# Approximate values from a learned model for known or invented materials (not first-principles results)

ML-r²SCAN with HSE06 band edges run on Zr3Ir/α-Ga2O3(0001) (remark: this method failed a lab check) finished: electron Schottky barrier = 0.02 eV
ML-r²SCAN with HSE06 band edges run on Zr3In on AlN(0001) (remark: this method failed a lab check) finished: electron Schottky barrier = 2.77 eV
ML-r²SCAN with HSE06 band edges run on Hf5Sn3/AlGaN2(10-10) (remark: this method failed a lab check) finished: electron Schottky barrier = 1.40 eV
ML-r²SCAN with HSE06 band edges run on PtBi/AlSb(001) (remark: this method failed a lab check) finished: electron Schottky barrier = 0.99 eV
ML-r²SCAN with HSE06 band edges run on CuTe on c-BN(110) (remark: this method failed a lab check) finished: electron Schottky barrier = 2.74 eV
ML-r²SCAN with HSE06 band edges run on ZrPt3/AlGaSb2(001) (remark: this method failed a lab check) finished: electron Schottky barrier = 0.52 eV
ML-r²SCAN with HSE06 band edges run on CoAl/Ge(110) (remark: this method failed a lab check) finished: electron Schottky barrier = 0.49 eV
ML-r²SCAN with HSE06 band edges run on Pt2Ga3/c-BN(001) (remark: this method failed a lab check) finished: electron Schottky barrier = 3.25 eV